Learned estimates of DFT results for real and hypothetical materials (not first-principles results):

Q: What does ML-r2SCAN give for orthorhombic Sr₃Ga₂In₂ (No. 71)?
A: The lowest-energy plasmon is 10.7 eV.

Task: estimate the ML-r2SCAN result for MnVGaC (R3m).
Answer: lowest-energy plasmon 16.4 eV

Task: estimate the ML-r2SCAN result for trigonal La₂Al₂InGa₈Pd₂Ru₃ (No. 143).
Answer: lowest-energy plasmon 14.3 eV

Q: What does ML-r2SCAN give for cubic Na₃Pb₄F₁₂ (No. 204)?
A: The lowest-energy plasmon is 0.8 eV.

Task: estimate the ML-r2SCAN result for Mg2Rh3Al (Cmmm).
Answer: lowest-energy plasmon 18.0 eV

Task: estimate the ML-r2SCAN result for orthorhombic Ba₃Ga₃Ge₂ (No. 63).
Answer: lowest-energy plasmon 10.9 eV

Q: What does ML-r2SCAN give for triclinic MgOs₆Zn₅ (No. 1)?
A: The lowest-energy plasmon is 18.5 eV.

Q: What does ML-r2SCAN+U give for trigonal KMn₂O₆ (No. 162)?
A: The lowest-energy plasmon is 3.2 eV.